| Compound | Space group | Functional | Intraband plasma frequency [eV] |
|---|---|---|---|
| potassium sodium fluoride (K10Na5F18) | Amm2, #38 | ML-DFT (r2SCAN) | 0.30 |
| Mg2PtCu3Ge4 | P2/m | ML-DFT (r2SCAN) | 5.46 |